Al (Cmce), dilute Hf solute by ML-r2SCAN+rVV10 => heat of solution from its element -0.82 eV
bilayer CrSbS4 by ML-r2SCAN+rVV10 (remark: this method failed a lab check) => work of separation 0.272 J/m²
Ba6RhPd (P1) by ML-r²SCAN => formation energy -0.26 eV/atom
AgAsS3 (Pmmm) by ML-r2SCAN+rVV10 => formation energy 0.01 eV/atom
CeK3Br6 (P1) by ML-r2SCAN+U => formation energy -2.09 eV/atom
Ag3SF (10-14) surface (R3) by ML-r2SCAN+D4 => surface energy 0.43 J/m2
BiInAu (R-3m) by ML-r2SCAN+rVV10 => bulk modulus 66 GPa
Mg3La (Fm-3m) by ML-LDA => formation energy -0.13 eV/atom
RuThC2 (P41) by ML-r²SCAN => bulk modulus 189 GPa
Mn6Cu7 (R-3m), (01-12) surface by ML-r²SCAN => surface energy 1.70 J/m2
Al16Ca3SrO28 (P2) by ML-r²SCAN (remark: without LO-TO splitting) => highest zone-center phonon frequency 983 cm-1
In8Ca21Ba3Sb24 (P63/m) by ML-r²SCAN => formation energy -1.01 eV/atom